These calculated values have been blurred a little, so none is exact.

The entry for a substitutional In impurity (Al or Ga site) at the AlAs/GaAs(001) interface (sheet concentration of 1.56×10¹⁴ atoms/cm²) records the approximate r2SCAN meta-GGA segregation energy (from the interior of GaAs) as about -0.06 eV.
The segregation energy (from the interior of Ge) that approximate HSE06 hybrid DFT assigns to Sn in place of Ge or Si at the interface of Si0.5Ge0.5 on Ge(001) (1.55×10¹⁴ per cm²) (remark: the alloy is an ordered stand-in) is about 0.0 eV.
The approximate r2SCAN meta-GGA data give the segregation energy (from the interior of Si) for Pb in place of Ge or Si at the interface of Si0.75Ge0.25 on Si(001) (1.69×10¹⁴ per cm²) (remark: the alloy is an ordered stand-in) as about -0.1 eV.
Note that the approximate HSE06 hybrid DFT segregation energy (from the interior of InP) for a substitutional Zn impurity (Al or In site) at the In0.5Al0.5As/InP(001) interface (sheet concentration of 1.43×10¹⁴ atoms/cm²) is -0.15 eV.
Approximate r2SCAN meta-GGA predicts the segregation energy (from the interior of Al0.25Ga0.75N) for a substitutional Sc impurity (Al or Ga site) at the Al0.25Ga0.75N/GaN(0001) interface (sheet concentration of 0.95×10¹⁴ atoms/cm²) to be about 0.01 eV.
